| Formula | Symmetry | Method | Predicted band gap [eV] |
|---|---|---|---|
| Sr₃AlS₄Cl | #62 | ML-HSE06 | 4.47 |
| WSbCl | #186 | ML-G0W0 with spin-orbit coupling | 1.11 |
| Rb₆(O₂)Br₄ | #167 | ML-HSE06 | 2.69 |
| ordered ZrSe₂.₅S₀.₅ | #6 | ML-HSE06 | 1.05 |
| UO(AsO4) | C2/c | ML-HSE06 | 3.73 |
| KRbY₂Te₂Br₁₂ | #2 | ML-HSE06 | 2.66 |
| Nb2ZnIn2SnSe4S4 | Imma | ML-HSE06 | 0.00 |
| ordered MgI₁.₅Br₀.₅ | #12 | ML-HSE06 | 4.46 |
| Mg₄SnO₅ | #139 | ML-HSE06 | 0.87 |
| K₂Ba₃Mo₃Re₂O₂₀ | #88 | ML-HSE06 | 4.70 |
| Rb₂AuF₆ | #12 | ML-HSE06 | 2.57 |
| Ni₂CaMnN₄ | #61 | ML-HSE06 | 0.00 |